ML estimates for materials that may not exist:

At the ML-r2SCAN meta-GGA level, RbEu2Si4O10F in P21/c shows a hole density-of-states effective mass of 34.4 m_e.
At the ML-r2SCAN meta-GGA level, orthorhombic ZnTi2B4 in No. 71 shows an unscreened Drude plasma energy of 3.56 eV.
At the ML-r2SCAN meta-GGA level, Sc2PtP in Amm2 shows a solar absorptance at zero transmittance of 52.3 %.
At the ML-r2SCAN meta-GGA level, monoclinic Y4N2SeO2 in No. 14 shows a C13 of 67 GPa.
According to ML-r2SCAN meta-GGA, monoclinic LiCu6Mn3 in No. 11 has a modulus of elasticity in tension of 126 GPa.
At the ML-r2SCAN with HSE06 band edges level, S at the N position in tetragonal MgSiN2 in No. 128 (remark: further charges may be stable) shows an acceptor level (0/-1) below Ec of 0.69 eV.
At the ML-r2SCAN+rVV10 level, an Al3Sc(111)/MoB2(01−12) (rhombohedral MoB2 type) stack (remark: this method failed a lab check) shows a work of adhesion (lesser of the work of separation and twice the metal surface energy) of 3.02 J/m2.
According to ML-r2SCAN+rVV10, orthorhombic Gd2S2(TeS3) in No. 39 has a C13 of 31 GPa.
At the ML-r2SCAN meta-GGA level, trigonal Zr2Sc6Al8In4Bi3 in No. 164 shows a volume of 21.7 Å³/atom.
At the ML-r2SCAN meta-GGA level, monoclinic Eu2O2Br in No. 12 shows an energy change from FM to the most stable non-FM ordering of 7 meV per magnetic atom.
According to ML-r2SCAN meta-GGA, orthorhombic VIr in No. 51 has a F_vib including zero-point energy at 50 K of 34.2 meV/atom.
According to ML-r2SCAN meta-GGA, orthorhombic LuSbS in No. 29 has a F_vib including zero-point energy at 600 K of -182 meV/atom.
At the ML-r2SCAN+rVV10 level, a film of Ba2ZnO3(010) on hexagonal MoTe2(0001) shows an interface dipole barrier of -1.31 eV.
According to ML-HSE06 hybrid DFT, orthorhombic Sr2Zn3O5 in No. 71 has a below-gap reflectance of 0.108.
At the ML-r2SCAN with spin–orbit coupling level, monoclinic Rb2PbIn2O6 in No. 12 shows a r2SCAN Eg w/ SOC of 2.16 eV.
According to ML-r2SCAN meta-GGA, orthorhombic RuTeSe in No. 31 has a Pugh ratio (K/G) of 1.59.
According to ML-r2SCAN+rVV10, triclinic C13H32Br2Cl2O2 in No. 1 has a predicted Eg^dir of 4.93 eV.
According to ML-r2SCAN+rVV10, rhombohedral Sr3Y3ScTe8 in No. 166 has an Im ε_inter at ħω = 5 eV of 8.9.
At the ML-r2SCAN meta-GGA level, tetragonal Ba2Rh3AlGe4 in No. 115 shows an abs. cross section per particle volume (small sphere in water, 400–700 nm) of 25.3 μm²/μm³.
At the ML-r2SCAN with HSE06 band edges level, Pm at the Ga position in cubic Ga8As7P in No. 216 (under the most favorable growth conditions for the defect) (remark: further charges may be stable) shows a formation energy in the 0 charge state with the Fermi level at the valence band maximum of 2.61 eV.
According to ML-r2SCAN meta-GGA, cubic V6PdGa in No. 200 has an abs. cross section per particle volume (small sphere in water, 700–1350 nm) of 3.03 μm²/μm³.
At the ML-r2SCAN meta-GGA level, orthorhombic Ti3Zn5Fe2NiPd in No. 38 shows a C12 of 101 GPa.
According to ML-r2SCAN, against HSE06's band edges, W at the N position in tetragonal Zn2GaPN4 in No. 82 has a distance of the deepest charge transition level from the closer band edge of 1.66 eV.
At the ML-r2SCAN+rVV10 with HSE06 band edges level, interstitial H in CaSe in Fm-3m (in the growth that favours it most) (remark: further charges may be stable) shows a formation energy in the 0 charge state with the Fermi level at the valence band maximum of 2.84 eV.